At the ML-r2SCAN meta-GGA level, Ni3Si2Zn4 (R3m, #160) shows a ρ(300 K) of 10.6 μΩ·cm.
According to ML-r²SCAN+rVV10, averaged at 300 K, BiK3N2O8 (P-3m1, #164) has a mean hole effective mass m_h* of 3.5 m0.
According to ML-r2SCAN meta-GGA, SiTc3 (P4/mmm, #123) has a plasma energy ħω_p of 6.18 eV.
According to ML-HSE06 hybrid DFT, B2GeO13Ru4Si (P1, #1) (remark: without LO-TO splitting) has a maximum zone-center phonon frequency (no LO-TO splitting) of 1293 cm⁻¹.
According to ML-r²SCAN+D3, amorphous Se91Ta9 (remark: a learned potential made the glass) has an estimated band gap excluding tail states of 1.49 eV.
At the ML-r2SCAN meta-GGA level, FeGaRuV5 (P-62c, #190) shows a bulk modulus B_0 of 176 GPa.
At the ML-r2SCAN meta-GGA level, N2Ta7 (Imm2, #44) shows a heat of formation of -0.66 eV/atom.
According to ML-r²SCAN+rVV10, amorphous In47Ga36Al17 oxide (remark: a learned potential made the glass) has a tensile modulus of 114 GPa.
At the ML-HSE06 hybrid DFT level, a (112)-oriented surface of ordered Cd0.2Zn0.8S (I-4m2, #119) (from the bulk band edges) shows an ionization energy of 6.67 eV.
At the ML-r²SCAN+D3 level, amorphous Ga13Sb33Te54 (remark: a learned potential made the glass) shows an estimated band gap excluding tail states of 1.05 eV.
According to ML-r2SCAN meta-GGA, a (210)-oriented surface of Ca2In5MnPt (P4/nmm, #129) has a specific surface energy of 0.83 J/m².
According to ML-r²SCAN with HSE06's shift, amorphous La0.89Hf0.11O1.555 (remark: a learned potential made the glass; this method failed a lab check) has an estimated E_g (Tauc) of 4.97 eV.
According to ML-r²SCAN with HSE06 band edges, interstitial Mg in MgSiO3 (P21) (remark: further charges may be stable) has a transition level ε(1+/0) measured from the VBM of 5.84 eV.
According to ML-DFT (PBEsol), MnOs3 (I4/mmm) has a ρ(300 K) of 16.0 μΩ·cm.
According to ML-r²SCAN+rVV10, Fm-3m BaO(100) on P63/mmc SrCuAs(10-10) (remark: this method failed a lab check) has a work of separation of 0.70 J/m².
According to ML-r²SCAN+D3, amorphous As7Ge10S18Si20Te45 (remark: a learned potential made the glass) has a formation energy per atom (ΔE_f) of -0.11 eV/atom.